Machine-learning estimates (not calculations)

| formula | symmetry | method | A^U |
|---|---|---|---|
| TmTlSe2 | C2/m | ML-r2SCAN | 0.80 |
| Sn5Co3Sb | P2/m | ML-r2SCAN | 0.90 |
| Co12Hf2Ge7 | P-6 | ML-r2SCAN | 0.207 |
| Sc6Ga3Po2Au6 | R-3m | ML-r2SCAN | 0.65 |
| InNi3La2Si4 | P-4m2 | ML-r2SCAN | 0.277 |
| LuCu6B6Ir6 | Pm | ML-r2SCAN | 0.51 |
| NdPrSe3 | C2/m | ML-r²SCAN+rVV10 | 0.59 |
| CuNi4Si | P-31m | ML-r2SCAN | 2.47 |
| Sn8Co7MnTb8 | P4/m | ML-r2SCAN | 0.37 |
| RuZrAs4 | P2/m | ML-r2SCAN | 0.57 |
| Sn3Ga2V5 | R-3m | ML-r2SCAN | 0.204 |
| ScLiCa2Te4 | P2/m | ML-r2SCAN | 0.40 |
| Zn2Sc3La | P6/mmm | ML-r2SCAN | 0.261 |
| TaBa4Sb9As10 | Cmcm | ML-r²SCAN+rVV10 | 0.69 |
| AlGa3Pt4 | P4/mmm | ML-r2SCAN | 0.75 |
| Pd27V6Al2Sc | P4/mmm | ML-r2SCAN | 0.75 |
| CaCo2Si3 | I4/mmm | ML-r2SCAN | 0.226 |
| Ag10Sc7Te30As14 | P-3m1 | ML-r²SCAN+rVV10 | 1.10 |
| InPt2Sm2 | P4/mbm | ML-r2SCAN | 0.277 |
| GaBiSe3 | Pnma | ML-r²SCAN+rVV10 | 1.56 |
| Mn2Ta4Cu | Cmmm | ML-r2SCAN | 0.33 |
| CuAg9Mn2 | P4/mmm | ML-r2SCAN | 2.10 |
| CaAs2F8 | I422 | ML-r2SCAN | 2.41 |
| Mo2Y5N7 | Cmmm | ML-r2SCAN | 0.096 |